# Estimates from a network trained on simulations for real and hypothetical materials

We ran ML-r²SCAN on LaOs₂ in contact with N-terminated diamond (001) and found that its interface energy per unit area is 2.11 J/m2.

When Nb3In on Si(001) is calculated with ML-r²SCAN, the interface energy per unit area is 0.27 J/m2.

When Nb₃Rh in contact with ZnTe (001) is calculated with ML-r²SCAN, the interface energy per unit area is 0.97 J/m2.

When Pd3Pb on InAs(001) is calculated with ML-r²SCAN, the interface energy per unit area is 0.32 J/m2.

We ran ML-r²SCAN on PdSb on InAs(001) and found that its interface energy per unit area is 0.68 J/m2.

When PdSi in contact with ZnSe (110) is calculated with ML-r²SCAN, the interface energy per unit area is 0.98 J/m2.

We ran ML-r²SCAN on CuAl in contact with GaP (001) and found that its interface energy per unit area is 1.02 J/m2.

When CaSi in contact with GaSb (110) is calculated with ML-r²SCAN, the interface energy per unit area is -0.28 J/m2.

When α-FeSi₂ in contact with GaSb (110) is calculated with ML-r²SCAN, the interface energy per unit area is 1.64 J/m2.

When Ni₂Si in contact with SiGe (001) is calculated with ML-r²SCAN, the interface energy per unit area is 1.24 J/m2.

We ran ML-r²SCAN on V₃Pd in contact with Ga₂AsSb (001) and found that its interface energy per unit area is 0.59 J/m2.

When CuTe in contact with AlGaAs₂ (110) is calculated with ML-r²SCAN, the interface energy per unit area is 0.61 J/m2.